{"formula": "monoclinic NaPbMgInSe₄", "sg": "P2/m, #10", "case": "(100) surface plane", "xc": "ML-r²SCAN", "specific surface energy [J/m²]": 0.26}
{"formula": "triclinic C₄H₆FKN₂O₆S", "sg": "P1̄, #2", "case": "(011̄) surface plane", "xc": "ML-r²SCAN", "specific surface energy [J/m²]": 0.14}
{"formula": "trigonal Sc₆V₃C₈", "sg": "P3̄1m, #162", "case": "(0001) surface plane", "xc": "ML-r²SCAN", "specific surface energy [J/m²]": 1.30}
{"formula": "TiInSiBC", "sg": "Cmmm", "case": "(221) surface", "xc": "ML-r²SCAN", "specific surface energy [J/m²]": 0.85}
{"formula": "orthorhombic Sc₃Sb₂S", "sg": "Immm, #71", "case": "(010) surface plane", "xc": "ML-GGA-PBEsol", "specific surface energy [J/m²]": 0.56}
{"formula": "Zn7Cd", "sg": "I4/mmm", "case": "(001) surface", "xc": "ML-r²SCAN", "specific surface energy [J/m²]": 0.61}
{"formula": "monoclinic Pb₄Sn₂TaSbO₁₃", "sg": "Pc, #7", "case": "(010) surface plane", "xc": "ML-r²SCAN", "specific surface energy [J/m²]": 1.06}
{"formula": "Sc8GaC4", "sg": "I4/m", "case": "(001) surface", "xc": "ML-r²SCAN", "specific surface energy [J/m²]": 1.32}